These calculated values have been blurred a little, so none is exact

Q: What does approximate r2SCAN give for Ru_i carrying total charge 0 in bulk 2H-MoS2 (remark: At the highest saddle the closed shell isn't the lowest electronic state; If the spin changes on the way, to 2 unpaired electrons, the barrier in r2SCAN could be as low as 0.87 eV; If the spin changes on the way, to 2 unpaired electrons, the barrier in HSE06 could be as low as 0.78 eV)?
A: The migration barrier (within the (0 0 1) plane) is 1.11 eV.